These calculated values have been blurred a little, so none is exact

Crystal; System; Theory; Binding energy of the neutral pair [eV]
monoclinic HfO2; complex of substitutional tungsten on the hafnium sublattice and an Y_Hf substitution; approximate HSE06; 3.19